Estimates for ideal, clean interfaces

1. cubic ThN(100) with a tetragonal Pd4Se(110) overlayer: ML-estimated r2SCAN+rVV10 work of separation 3.6 J/m²
2. Al(001)/wurtzite-type AlN(11−20) interface: ML-estimated r2SCAN+rVV10 (remark: this method failed its lab check) work of separation 2 J/m²
3. cubic ThGe(100) with a TaN(11-20) (P-62m) overlayer: ML-estimated r2SCAN+rVV10 work of separation 2.1 J/m²
4. rhombohedral Ba2NF(0001) with a W(111) (Pm-3n) overlayer: ML-estimated r2SCAN+rVV10 (remark: this method failed a lab check: work of separation) work of separation 1.6 J/m²
5. Sr(001)/antifluorite-type Li2O(111) interface: ML-estimated r2SCAN+rVV10 (remark: this method failed a lab check: a work of adhesion's change between two substrates) work of separation 0.3 J/m²
6. monoclinic Ni5Ge3(100) with a tetragonal CuAu(110) overlayer: ML-estimated r2SCAN+rVV10 work of separation 2.8 J/m²
7. hexagonal Ti(0001) with a hexagonal Ta5N6(0001) overlayer: ML-estimated r2SCAN+rVV10 work of separation 5.2 J/m²
8. Ag(001)/Si-terminated FeSi-type CoSi(111) interface: ML-estimated r2SCAN+rVV10 (remark: this method has passed no lab check, and failed one on pairs that react) work of separation 2.4 J/m²
9. Fm-3m Ag(100) on Pnma Ni3B(010): ML-estimated r2SCAN+rVV10 work of separation 3 J/m²
10. orthorhombic LaRhO3(110) with a hexagonal K3P(10-10) overlayer: ML-estimated r2SCAN+rVV10 work of separation 1.4 J/m²
11. Ce(001)/Li-terminated γ-LiAlO2-type LiAlO2(101) interface: ML-estimated r2SCAN+rVV10 (remark: this method failed a lab check: a work of adhesion's change between two substrates) work of separation 1 J/m²
12. Rh(111)/ilmenite-type MgTiO3(10−14) interface: ML-estimated r2SCAN+rVV10 (remark: this method failed a lab check: a work of adhesion's change between two substrates) work of separation 1.2 J/m²